# Properties predicted by machine learning for materials that may not exist (not calculations)

ML-r²SCAN with hybrid band edges predicts that the a-B0.7Nb0.3O1.8/monolayer MoSe2 interface (remark: a learned potential made the glass; this method failed a lab check) has an electron injection barrier of 0.65 eV.
ML-r²SCAN with hybrid band edges gives the a-Y0.6Dy0.4O1.09N0.27/GaN interface (remark: a learned potential made the glass; this method failed a lab check; 4f levels left out) an electron injection barrier of 1.02 eV.
ML-r²SCAN with hybrid band edges gives the a-Ti0.6Sc0.4O1.31N0.33/GaAs interface (remark: a learned potential made the glass; this method failed a lab check) an electron injection barrier of 0.64 eV.
ML-r²SCAN with hybrid band edges predicts that the a-Al0.8Si0.2O1.6/Ga2AsSb interface (remark: a learned potential made the glass; this method failed a lab check) has an electron injection barrier of 3.01 eV.
ML-r²SCAN with hybrid band edges predicts that the a-Al0.9Si0.1O1.33N0.15/GaN interface (remark: a learned potential made the glass; this method failed a lab check) has an electron injection barrier of 2.59 eV.
ML-r²SCAN with hybrid band edges gives the a-Sc0.8Ga0.2O1.5/4H-SiC interface (remark: a learned potential made the glass; this method failed a lab check) an electron injection barrier of 0.49 eV.
ML-r²SCAN with hybrid band edges predicts that the a-Sc0.7La0.3O0.91N0.39/4H-SiC interface (remark: a learned potential made the glass; this method failed a lab check) has an electron injection barrier of 0.03 eV.
ML-r²SCAN with hybrid band edges gives amorphous Al0.5Sn0.5O1.5N0.17 on Si (remark: a learned potential made the glass; this method failed a lab check) an electron injection barrier of -0.50 eV.
ML-r²SCAN with hybrid band edges gives the a-SiO2/In2AsP interface (remark: a learned potential made the glass; this method failed a lab check) an electron injection barrier of 4.77 eV.
ML-r²SCAN with hybrid band edges predicts that the a-Ge0.9N0.1O1.95/InGaP2 interface (remark: a learned potential made the glass; this method failed a lab check) has an electron injection barrier of 0.97 eV.
ML-r²SCAN with hybrid band edges predicts that the a-Al0.6Ge0.4O1.7/4H-SiC interface (remark: a learned potential made the glass; this method failed a lab check) has an electron injection barrier of 0.40 eV.
ML-r²SCAN with hybrid band edges gives the a-Si0.8Gd0.2O1.9/GaN interface (remark: a learned potential made the glass; this method failed a lab check) an electron injection barrier of 3.72 eV.
ML-r²SCAN with hybrid band edges gives the a-Ge0.5Ta0.5O1.37N0.59/4H-SiC interface (remark: a learned potential made the glass; this method failed a lab check) an electron injection barrier of 0.13 eV.
ML-r²SCAN with hybrid band edges predicts that amorphous Ga0.6Ca0.4O1.11N0.12 on GaN (remark: a learned potential made the glass; this method failed a lab check) has an electron injection barrier of 0.70 eV.
ML-r²SCAN with hybrid band edges predicts that the a-TaO1.82N0.45/SiGe interface (remark: a learned potential made the glass; this method failed a lab check) has an electron injection barrier of 0.66 eV.
ML-r²SCAN with hybrid band edges gives the a-Ta0.9Si0.1O2.45/monolayer WS2 interface (remark: a learned potential made the glass; this method failed a lab check) an electron injection barrier of 0.66 eV.
ML-r²SCAN with hybrid band edges gives amorphous Ba0.7Lu0.3Se1.15 on 4H-SiC (remark: a learned potential made the glass; this method failed a lab check) an electron injection barrier of 0.03 eV.
ML-r²SCAN with hybrid band edges predicts that the a-AlLuO3/Si interface (remark: a learned potential made the glass; this method failed a lab check) has an electron injection barrier of 1.73 eV.
ML-r²SCAN with hybrid band edges gives the a-Ta0.9Sc0.1O2.4/monolayer WSe2 interface (remark: a learned potential made the glass; this method failed a lab check) an electron injection barrier of 0.35 eV.
ML-r²SCAN with hybrid band edges gives the a-Ti0.6Ga0.4O1.1N0.47/InGaAs2 interface (remark: a learned potential made the glass; this method failed a lab check) an electron injection barrier of 1.37 eV.
ML-r²SCAN with hybrid band edges predicts that amorphous Sn0.8Sc0.2O1.9 on 4H-SiC (remark: a learned potential made the glass; this method failed a lab check) has an electron injection barrier of -1.64 eV.
ML-r²SCAN with hybrid band edges predicts that amorphous Ge0.6Sc0.4O1.8 on 4H-SiC (remark: a learned potential made the glass; this method failed a lab check) has an electron injection barrier of 0.35 eV.
ML-r²SCAN with hybrid band edges predicts that the a-B0.6Ca0.4O0.79N0.34/Si interface (remark: a learned potential made the glass; this method failed a lab check) has an electron injection barrier of 2.15 eV.
ML-r²SCAN with hybrid band edges predicts that the a-Al0.5Be0.5O1.07N0.12/Si interface (remark: a learned potential made the glass; this method failed a lab check) has an electron injection barrier of 1.90 eV.